These calculated values have been blurred a little, so none is exact.

Approximate r2SCAN meta-GGA | K dissolved in W at 700 K | lowest site segregation energy ΔE_seg | about -3.48 eV
The table lists the approximate r2SCAN meta-GGA acceptor level (0/1-) above E_v for a carbon interstitial complexed with a zinc substitutional in Si (remark: Zn_Si–C_i(0) can rearrange into a lower defect; Zn_Si–C_i(0) has rearranged away from the named sites; the host may rearrange around Zn_Si–C_i(0); Zn_Si–C_i can rearrange into a lower defect) as about 1.01 eV.
With approximate r2SCAN meta-GGA, the energy at the As site in bulk Al0.5Ga0.5As relative to the main interface site for Al0.5Ga0.5As on (001) GaAs with O substitution for As at the interface (1.56·10¹⁴ at./cm²) is 0.03 eV.
According to approximate HSE06 hybrid DFT, the segregation energy E_seg from the Al0.5Ga0.5As interior for the hydrogen interstitial at the interface between Al0.5Ga0.5As and the GaAs(001) substrate (1.56·10¹⁴ at./cm²) equals 0.06 eV.
Approximate HSE06 + spin-orbit coupling (Ansatz) puts the segregation energy relative to the bulk for sample 4 of the contact of amorphous Ni0.50Si0.50 on silicon with Si replaced by Al at plane 2, site 3 (4 Si neighbours) at about -0.2 eV.
For an oxygen vacancy in zircon (ZrSiO4), the approximate HSE06 hybrid DFT transition level (2+/0) above E_v is 3.46 eV.
Approximate r2SCAN+rVV10 with HSE06 band edges puts the E_v(GaAs) - E_v(AgInO2) for F-43m GaAs(110) on R-3m AgInO2(01-12) at 1.93 eV.
